Properties predicted by machine learning for real and hypothetical materials.

ML-HSE06 run on Ca2V6CuO4F28 (P212121, No. 19) finished: ε_inf = 2.32
ML-r²SCAN run on Li3Hf3GaF18 (P-1, No. 2) finished: elastic shear modulus = 33.4 GPa
ML-r²SCAN run on FeNi (110) surface (Cmcm, No. 63) finished: WF = 4.33 eV
ML-r²SCAN run on Mg2(O2)F5 (Cmmm) finished: ε_inf = 3.04